Estimates, from a fitted model

Columns: ML-estimated Poisson's ratio; ML-estimated elastic modulus [GPa]
nickel monocarbide (NiC) = 0.32 240
La6Ca4TeN12 = 0.28 130
ZrTiV = 0.37 73
Ag0.95Ni0.05 = 0.36 90
TmSiRu = 0.31 160
Cu3SbMg4 = 0.28 90
ZnMnV = 0.25 160
Zr3Nb2C3N2 = 0.21 440
Mg2Si0.96Ge0.04 = 0.17 110
Na6YTl2PO8 = 0.28 65
Pna21 BaSnSb2 = 0.29 43
Ti0.6Ta0.4C0.96 = 0.19 513
Rb0.01K0.99Br = 0.28 19
ZrN3 = 0.28 190
SnHgAs2 = 0.31 62
TiO0.098C0.042N0.77 = 0.23 420